# Properties predicted by machine learning for real and hypothetical materials (not calculations)

rhombohedral TiTaW2C4 (R-3m), Ta–C antisite pair, charge: 0 | ML-DFT-r2SCAN | energy required to interchange two atoms on nearby lattice sites 9.02 eV
CaBi2/Cd2SeTe(001) metal-semiconductor junction | ML-DFT-r2SCAN | energy per unit interface area -0.96 J/m^2
orthorhombic Ba3YS4 (Cmmm) | ML-DFT-r2SCAN | predicted VBM–CBM gap 0.00 eV
1L-Sb2Te3 in contact with molybdenum(100) | ML-r2SCAN+rVV10 with HSE06 band edges (remark: this method failed a lab check) | n-type Schottky barrier -0.17 eV
orthorhombic ZnPb2O3 (Pnma) | ML-DFT-HSE06 | ε_inf 5.28
cubic SnFe2 (Fd-3m), Fe–Sn antisite pair, charge: 0 | ML-DFT-r2SCAN | energy required to interchange two atoms on nearby lattice sites 1.97 eV
I-42d SiO2(110) on P63/mmc SrAgP(10-10) | ML-r2SCAN+rVV10 (remark: this method failed a lab check) | work of interfacial separation 1.51 J/m^2
monoclinic zirconia(11-1) covered by tungsten disilicide (110) | ML-r2SCAN+rVV10 with HSE06 band edges (remark: this method failed a lab check) | n-type Schottky barrier 1.41 eV
rhombohedral ZnIn4As4S (R3m), Sn replacing In, defect formation energy minimized over growth conditions | ML-r2SCAN+rVV10 with HSE06 band edges (remark: further charges may be stable) | formation energy with the Fermi level at midgap -0.22 eV
trigonal LaInBi6O12 (P3m1) | ML-r2SCAN+rVV10 | effective hole mass 2.85 m_e
tetragonal LiIn3As2S2 (P-4m2), (0 0 1) slab | ML-r2SCAN+rVV10 | VBM depth below vacuum 4.74 eV
orthorhombic Mg5Zr15Re4Os6 (Pmm2), neutral missing Os atom, osmium chemical potential at its upper limit | ML-DFT-r2SCAN | defect formation energy 2.10 eV
orthorhombic LaAcO2Te (Pmmn) | ML-G0W0 with spin-orbit coupling | predicted VBM–CBM gap 3.38 eV
orthorhombic CeBr3Cl (Imma) | ML-r2SCAN+rVV10 | CBM effective mass 34 m_e
Pna21 ZnCl2(100) on Pnma Ca2GeO4(101) | ML-r2SCAN+rVV10 with HSE06 band edges | valence-band offset (ZnCl2 minus Ca2GeO4) -0.50 eV
magnesium oxide (100) covered by ZrIr3(100) | ML-r2SCAN+rVV10 with HSE06 band edges (remark: this method failed a lab check) | n-type Schottky barrier 3.43 eV
InAsP (56.25% P)/InGaAs (31.25% In) heterojunction (substrate: GaAs(001)) | ML-HSE06+SOC (remark: this method failed a lab check) | valence-band offset (InAs0.4375P0.5625 minus In0.3125Ga0.6875As) -0.10 eV
monoclinic Cr3RuO6 (C2), (1 1 -1) slab | ML-DFT-r2SCAN | VBM depth below vacuum 4.64 eV
amorphous Ge31Te27Si15Se27 | ML-r2SCAN with HSE06's shift (remark: a learned potential made the glass; this method failed a lab check) | predicted Tauc bandgap Eg 0.88 eV
rhombohedral NdCuO3 (R-3c), (11-20) slab, from the bulk band edges | ML-r2SCAN+U (remark: 4f levels left out) | VBM depth below vacuum 6.36 eV
CdMgTe (12.5% Cd)/HgCdTe (68.75% Hg) heterojunction (substrate: Hg0.0625Cd0.9375Te(001)) | ML-HSE06+SOC (remark: this method failed a lab check) | valence-band offset (Cd0.125Mg0.875Te minus Hg0.6875Cd0.3125Te) -0.88 eV
tetragonal ThMn2Si2 (I4/mmm) | ML-DFT-r2SCAN | plasma energy ħω_p 2.00 eV
orthorhombic SrLa2CoO6 (Cmc21), (2 0 3) slab | ML-DFT-r2SCAN | specific surface energy 0.84 J/m^2
1L-MoSe2/a-Si0.9Hf0.1O2 interface | ML-r2SCAN with hybrid band edges (remark: a learned potential made the glass; this method failed a lab check) | conduction band offset (barrier for electrons) 2.63 eV
Li2MnNpS4 (P2/m), at 300 K | ML-DFT-r2SCAN | isotopically pure lattice thermal conductivity 2.21 W/mK
CuMnO3 (R3c) | ML-DFT-HSE06 | predicted VBM–CBM gap 1.27 eV
HgMgTe (31.25% Hg)/Hg0.375Cd0.625S0.25Te0.75 heterojunction (substrate: MgTe(001)) | ML-HSE06+SOC (remark: this method failed a lab check) | conduction-band offset (Hg0.375Cd0.625S0.25Te0.75 minus Hg0.3125Mg0.6875Te) -0.79 eV
rhombohedral NdGaO3 (R-3c) | ML-r2SCAN, quasi-harmonic to first order | mean linear thermal expansion coefficient at 300 K from r2SCAN 9.2 10⁻⁶/K
Ac2La2Re6OsO30 (P21/c), (112) surface, from the bulk band edges | ML-DFT-HSE06 | VBM depth below vacuum 7.32 eV
triclinic Sr6Mg4Pt5O20 (P1), (1 -1 0) slab | ML-DFT-r2SCAN | VBM depth below vacuum 4.28 eV
Sr2CaLaSe4 (P21/m) | ML-r2SCAN+rVV10 | predicted VBM–CBM gap 0.00 eV
orthorhombic ordered Mg0.25Zn0.75S (Pmn21), Mg antisite on the Zn site, defect formation energy minimized over growth conditions | ML-r2SCAN+rVV10 with HSE06 band edges (remark: further charges may be stable) | formation energy with the Fermi level at midgap 0.02 eV